Calculated results with some random noise added

approximate HSE06 predicts that the Zr_Hf substitutional defect as a nearest neighbour of In on the Hf sublattice in monoclinic HfO2 has a (0/-1) level measured from the valence band maximum of 0.45 eV.